Estimated by a model fitted to DFT

estimated DFT-HSE06 predicts that a defect pair of Si incorporated on the Ti sublattice and S incorporated on the O sublattice in anatase (TiO2) has a complex binding energy for Fermi level in the middle of the gap (isolated defects minus complex) of 1.11 eV.
ML-DFT-HSE06 gives a defect pair of Sn on a lattice site and Ag on a lattice site in Ge (remark: shallow levels aren't counted) a transition level ε(0/−) measured from the VBM of 0.2 eV.